Machine-learning estimates, not calculations

* Hf0.5Zr0.5O2 in hafnia's polar orthorhombic form, with Hf and Zr in alternate (001) planes, Zn on the Zr sublattice as a nearest neighbour of Si substituting for Hf: ML-estimated HSE06 binding energy for all-neutral constituents 1.03 eV
* alpha-Al2O3 in R-3c, Ti_Al substitutional defect with the Fe-on-Al substitution as its nearest neighbour: ML-predicted HSE06 binding energy of the neutral pair 0.62 eV
* silicon, single Pt atom replacing Si as a nearest neighbour of Cu at an interstitial site: ML-estimated HSE06 neutral binding energy 1.04 eV
* β-Ga2O3 in C2/m, Cr interstitial beside a La_Ga substitution: ML-estimated HSE06 pair binding energy for a Fermi level at mid-gap 0.11 eV
* rutile SnO2, carbon replacing an oxygen atom next to a lutetium atom occupying a tin site: ML-HSE06 neutral binding energy 3.09 eV
* C in Fd-3m, P on C's site next to vanadium (V, which isn't a vacancy) on C's site: estimated HSE06 hybrid DFT binding energy (positive if they attract) (P_C(+1) + vanadium_C(-1) → P_C–vanadium_C(0)) 0.8 eV
* monoclinic hafnium(IV) oxide in P2₁/c, monoclinic, pair made of vanadium at an interstitial site and substitutional Ca on the Hf site: surrogate HSE06 Eb for Fermi level at the host's own trapped hole's level (positive if bound) 0.42 eV
* zinc-blende CdTe in F-43m, Zn_Cd-Cd_i pair: ML-estimated HSE06 binding energy of the pair in charge state 0 0.24 eV
* low quartz (silica), complex of Zn substituting for Si and an interstitial vanadium atom: ML-estimated HSE06 binding energy E<sub>b</sub> for neutral pair from neutral constituents (energy cost of separating the pair) 8.02 eV
* InGaZnO4 in P2/m, complex of a gallium vacancy and a vacancy on the zinc site, an ordered alloy: ML-HSE06 fixed-charge binding energy (q = -5) -1.72 eV
* beta-Si3N4, Fe on Si's site next to interstitial K: ML-HSE06 charge-conserving binding energy for Fe_Si(-2) + K_i(-1) → Fe_Si–K_i(-3) 0.14 eV
* monoclinic ZrO2, N-on-O substitution as a nearest neighbour of K on the Zr sublattice: surrogate HSE06 equilibrium binding energy at mid-gap -0.12 eV
* zinc-blende GaSb in F-43m, Sc occupying one Ga site in the first coordination shell of N at a site normally held by Sb: surrogate HSE06 stabilization energy of the pair in N_Sb(0) + Sc_Ga(0) → N_Sb–Sc_Ga(0) 0.59 eV
* zinc-blende InP in F-43m, interstitial Cr next to interstitial H: estimated HSE06 energy released by the reaction Cr_i(0) + H_i(+1) + e⁻ → Cr_i–H_i(0) 0.83 eV
* 4H-SiC, N_C substitutional defect in the first coordination shell of Cl at a site normally held by C: ML-HSE06 equilibrium binding energy at the conduction band's bottom 0.82 eV
* ZrSiO4 in I41/amd, Co_i-H_i complex: estimated HSE06 fixed-charge binding energy (q = +3) -0.63 eV